# Surrogate-model predictions for known or invented materials

According to ML-r2SCAN+U shifted to the HSE06 gap, normal spinel MnGa2O4 has an efficiency of an ideal solar cell 0.5 μm thick by direct absorption of 0.6 %.
According to ML-r2SCAN+rVV10 shifted to the HSE06 gap, tetragonal KTl(SeH)2 (I4/m, No. 87) has an efficiency of an ideal solar cell 0.5 μm thick by direct absorption of 8.9 %.
According to ML-r2SCAN shifted to the HSE06 gap, monoclinic Y2SiO4S (P2_1/c, No. 14) has an efficiency of an ideal solar cell 0.5 μm thick by direct absorption of 0.0 %.
At the ML-r2SCAN shifted to the HSE06 gap level, GaSbO3 (Cc) shows an efficiency of an ideal solar cell 0.5 μm thick by direct absorption of 0.2 %.
At the ML-r2SCAN shifted to the HSE06 gap + SOC level, rhombohedral Y8In2Ge3S18 (R-3m, No. 166) shows an efficiency of an ideal solar cell 0.5 μm thick by direct absorption of 21.1 %.
According to ML-r2SCAN+rVV10 shifted to the HSE06 gap, C9H7Br2Mo (Imm2) has an efficiency of an ideal solar cell 0.5 μm thick by direct absorption of 8.1 %.
At the ML-r2SCAN+U shifted to the HSE06 gap level, orthorhombic PdMoF6 (Pbam, No. 55) shows an efficiency of an ideal solar cell 0.5 μm thick by direct absorption of 7.7 %.
At the ML-r2SCAN+rVV10 shifted to the HSE06 gap level, triclinic C11H14BrNO3S (P-1, No. 2) shows an efficiency of an ideal solar cell 0.5 μm thick by direct absorption of 0.0 %.